ML estimates for real and hypothetical materials (not simulated directly):

- YSb/Ge(111) metal-semiconductor junction: ML-DFT (r2SCAN) interface energy per unit area 0.38 J m⁻²
- YScHgSe2S2 [P-3m1]: ML-r2SCAN+rVV10 (remark: without LO-TO splitting) highest Γ-point phonon frequency 332 cm-1
- CuPd(110) on Nb2O5(110) (B-type pentoxide structure): ML-r2SCAN+rVV10 with HSE06 band edges barrier height ΦBn 1.41 eV
- Se0.67As0.17S0.16 glass: an ML model of a learned potential density ρ 3.82 g/cm^3
- Sm2WSe6 [P212121], (001) surface, from the bulk band edges: ML-DFT (r2SCAN) (remark: 4f levels left out) IP 5.85 eV
- Te-Mg glass (10 at.% Mg, balance Te): ML-r2SCAN with HSE06's shift (remark: a learned potential made the glass; this method failed a lab check) predicted Tauc bandgap Eg 0.61 eV
- HfSi electrode on a-SiO2: ML-DFT (r2SCAN) (remark: a learned potential made the glass; this method failed a lab check) effective work function 3.87 eV
- ZrCoGa [Cmcm, #63]: ML-DFT (r2SCAN) bulk elastic modulus 141 GPa
- Si0.21875Ge0.78125–Si heterointerface, coherently strained to (110)-oriented Si: ML-HSE06 + spin-orbit coupling (remark: this method failed a lab check) hole barrier from Si0.21875Ge0.78125 into Si 0.84 eV
- KSn4(CN2)2F13 [P-421m, #113]: ML-DFT (r2SCAN) E_form -1.97 eV per atom
- Si0.91Hf0.09Ox glass: ML-r2SCAN+rVV10 (remark: a learned potential made the glass) energy of formation -3.02 eV per atom
- SrHf0.5Ti0.5O3–Ba0.5Sr0.5TiO3 heterointerface, coherently strained to (001)-oriented KTaO3: an ML model of a dielectric-dependent hybrid + spin-orbit coupling (remark: this method failed a lab check) hole barrier from SrHf0.5Ti0.5O3 into Ba0.5Sr0.5TiO3 -0.54 eV